Machine-learning estimates (not calculations)

a-Fe-B-Ta (25 at.% B and 5 at.% Ta, balance Fe)
functional: ML-r2SCAN
remark: a learned potential made the glass
density: 8.09 g/cm³

melt-quenched amorphous bismuth germanium oxide (Bi$_{0.52}$Ge$_{0.48}$O$_{1.74}$)
functional: ML-r²SCAN+rVV10
remark: a learned potential made the glass
formation energy: -1.54 eV/atom